Output of a DFT surrogate:

ML-r2SCAN with HSE06 band edges gives Ta₅Si₃ on AlGaN₂(101̄0) (remark: this method failed a lab check) an n-type barrier height of 1.66 eV.
ML-r²SCAN gives monoclinic Hf₁₅MoGe₁₆ (space group #8) a bulk modulus of 137 GPa.
ML-r2SCAN+rVV10 gives bilayer TiVS4 (remark: this method failed a lab check) a work of separation W_sep of 0.344 J m-2.
ML-r2SCAN+rVV10 predicts that orthorhombic Sr₁₄TiBe₁₄Cd₇Os₃(011) (space group #71) has a surface energy γ of 0.64 J m-2.
ML-HSE06 + SOC predicts that the InP–Zn₀.₅Hg₀.₅Se heterointerface on a (001) InP substrate (remark: this method failed a lab check) has a VBO (first layer relative to the second layer) of 0.00 eV.
ML-r²SCAN gives tetragonal V₂MoRu₃ (space group #123) a predicted band gap of 0.00 eV.
ML-r²SCAN gives a neutral nitrogen monovacancy (V_N) in trigonal Li₁₈Hf₉AsN₁₇ (space group #156) (nitrogen chemical potential at its upper limit) a formation energy E_f of 4.34 eV.
ML-r2SCAN+rVV10 gives CsHgCl3 (space group Pnma) a modulus of rigidity (G) of 8.2 GPa.